Machine-learning estimates, not calculations

Q: What does ML-predicted r²SCAN+rVV10 give for the Pm-3n Nb3Pt(111)/P6/mmm YGa2(0001) interface?
A: The work of separation is 4.08 J/m².

Q: What does ML-predicted r²SCAN+rVV10 give for I4/mmm MoSi2(001) on Fm-3m Na2O(111) (remark: this method failed a lab check: work of separation)?
A: The work of separation is 0.72 J/m².

Task: estimate the ML-predicted r²SCAN+rVV10 result for the P4_2/mnm IrO2(100)/Fm-3m Li3Sb(110) interface (remark: this method failed a lab check: work of separation).
Answer: work of separation 2.96 J/m²

Q: What does ML-predicted r²SCAN+rVV10 give for the Cmce Ga(001)/C222_1 Y3TaO7(110) interface (remark: this method failed a lab check: work of separation)?
A: The work of separation is 0.97 J/m².